Crystal, Method, Remark, Static relative permittivity
a-Hf0.46La0.4Zr0.14O1.2N0.4, ML-DFT-r2SCAN, a learned potential made the glass, 24